Estimates for ideal, clean interfaces

crystal; method; remark; work of separation [J/m²]
Im-3m Cr(100) on Fd-3m Si(111); ML-r2SCAN+rVV10; this method failed a lab check: work of separation; 3.06
rhombohedral Bi(0001) grown on rhombohedral KLaTe2(10-11); ML-r2SCAN+rVV10; this method failed a lab check: work of separation; 0.29
P4/nmm NdOBr(001) on Pnma BiCuS2(001); ML-r2SCAN+rVV10; -; 0.28
Ba(110) on a MoN(10−10) substrate; ML-r2SCAN+rVV10; this method has passed no lab check, and failed one on pairs that react; 1.86
cubic LaRu2(111) grown on cubic ZrIr3(111); ML-r2SCAN+rVV10; -; 3.9
rhombohedral HgIn(11-20) grown on hexagonal Dy(0001); ML-r2SCAN+rVV10; -; 2.25
Cmmm Ta5B6(010) on Fm-3m PtIn2(111); ML-r2SCAN+rVV10; -; 2.79
Pm-3m FeCo(110) on P4/n SrBr2(001); ML-r2SCAN+rVV10; this method failed a lab check: work of separation; 0.7
orthorhombic PtSi(011) grown on rock-salt ThP(100); ML-r2SCAN+rVV10; -; 1.8
Pm-3m PrB6(111) on Pnma SrCO3(001); ML-r2SCAN+rVV10; this method failed a lab check: work of separation; 0.75
hexagonal AlN(0001)A grown on cubic Rb2Te(111); ML-r2SCAN+rVV10; -; 0.89
Fm-3m HfN(100) on Fm-3m CaS(100); ML-r2SCAN+rVV10; this method failed a lab check: work of separation; 0.71